Machine-learning estimates, not calculations

1. ordered Hf0.5Zr0.5O2 in #7, In_Hf–Ag_Zr pair, an ordered alloy: ML-estimated HSE06 hybrid DFT pairing energy (Fermi level at the host's own trapped hole's level, positive = bound) 0.56 eV
2. monoclinic hafnium oxide, Sr_Hf–Ni_Hf pair: ML-estimated HSE06 hybrid DFT pairing energy (neutral pair from neutral constituents, positive = bound) 1.32 eV
3. monoclinic ZrO2 in P21/c, Al on Zr's site next to interstitial Na: surrogate HSE06 hybrid DFT pairing energy (Al_Zr^{-1} + Na_i^{+1} -> (Al_Zr–Na_i)^{0}, positive = bound) 0.98 eV
4. bixbyite indium oxide in #206, Cu_i–B_In pair: ML-estimated HSE06 hybrid DFT pairing energy (B_In^{0} + Cu_i^{+2} -> (B_In–Cu_i)^{+2}, positive = bound) 1.15 eV
5. diamond-cubic germanium, Ge_i–F_i pair: estimated HSE06 hybrid DFT pairing energy (F_i^{-1} + Ge_i^{+2} -> (F_i–Ge_i)^{+1}, positive = bound) 1.07 eV
6. w-aluminum nitride, S_N–As_Al pair: ML-HSE06 hybrid DFT pairing energy (As_Al^{-2} + S_N^{+1} -> (As_Al–S_N)^{-1}, positive = bound) 2.17 eV
7. rutile germanium dioxide, In_Ge–I_O pair: surrogate HSE06 hybrid DFT (remark: shallow levels aren't counted) (+4/+2) thermodynamic transition level below the conduction band edge 3.53 eV
8. 4H-SiC in P63mc, Ca on C's site next to P on C's site: ML-predicted HSE06 hybrid DFT pairing energy (neutral pair from neutral constituents, positive = bound) 1.97 eV
9. θ-alumina, K_i–W_Al pair: ML-predicted HSE06 hybrid DFT pairing energy (EF = Ev + Eg/2, positive = bound) -0.36 eV
10. beta-gallium oxide, Ni_Ga–Ca_Ga pair: surrogate HSE06 hybrid DFT pairing energy (Ca_Ga^{-1} + Ni_Ga^{0} -> (Ca_Ga–Ni_Ga)^{-1}, positive = bound) 0.16 eV
11. gallium phosphide (GaP) in #216, gallium-vacancy-assisted migration of gallium-site rhenium, zinc-blende, charge state -4: surrogate r2SCAN meta-GGA migration barrier 2.25 eV
12. anatase (titanium dioxide), C_i–Zn_Ti pair: ML-predicted HSE06 hybrid DFT pairing energy (EF = Ev + Eg/2, positive = bound) 1.72 eV
13. low quartz (silica), Hf_Si–Cu_Si pair: estimated HSE06 hybrid DFT pairing energy (Cu_Si^{-2} + Hf_Si^{0} -> (Cu_Si–Hf_Si)^{-2}, positive = bound) 0.48 eV
14. ZB gallium arsenide, Sc_Ga–As_Ga pair: ML-estimated HSE06 hybrid DFT pairing energy (neutral pair from neutral constituents, positive = bound) 0.12 eV
15. MgO in Fm-3m, Mn on Mg's site next to Sc on Mg's site: ML-predicted HSE06 hybrid DFT pairing energy (Mn_Mg^{0} + Sc_Mg^{+1} -> (Mn_Mg–Sc_Mg)^{+1}, positive = bound) 0.09 eV
16. CaF2 in Fm-3m, Al on Ca's site next to Na on Ca's site: ML-HSE06 hybrid DFT pairing energy (neutral pair from neutral constituents, positive = bound) 7.9 eV
17. h-boron nitride in #194, Fe_i–B_i pair: estimated HSE06 hybrid DFT (remark: shallow levels aren't counted) (+1/0) thermodynamic transition level above the valence band edge 2.78 eV
18. zircon (ZrSiO4), Li_Si–Al_Zr pair: estimated HSE06 hybrid DFT (remark: shallow levels aren't counted) (-3/-4) thermodynamic transition level above the valence band edge 3.11 eV
19. wurtzite gallium nitride, Co_i–Mn_Ga pair: ML-HSE06 hybrid DFT pairing energy (neutral pair from neutral constituents, positive = bound) 2.57 eV
20. cubic diamond (carbon), Be_i–Ge_C pair: surrogate HSE06 hybrid DFT (remark: shallow levels aren't counted) (+1/0) thermodynamic transition level below the conduction band edge 2.04 eV
21. zincblende gallium antimonide in #216, Na_i–Br_Sb pair: estimated HSE06 hybrid DFT (remark: shallow levels aren't counted) (+3/+2) thermodynamic transition level above the valence band edge 0.12 eV
22. bixbyite yttrium oxide, F_O–C_O pair: ML-estimated HSE06 hybrid DFT pairing energy (C_O^{+6} + F_O^{+1} -> (C_O–F_O)^{+7}, positive = bound) -1.65 eV
23. ceria (CeO2), Hf_Ce–C_Ce pair: ML-estimated HSE06 hybrid DFT (remark: shallow levels aren't counted) (+2/+1) thermodynamic transition level above the valence band edge 0.81 eV
24. tungsten disulfide (WS2) in #194, interstitial vanadium diffusion, bulk 2H, charge state +2: surrogate r2SCAN meta-GGA migration barrier 1.45 eV